{"compound": "a-Ga0.7In0.22Zn0.08O1.46", "method": "ML-r2SCAN+rVV10", "remark": "a learned potential made the glass", "formation energy per atom [eV/atom]": -1.92}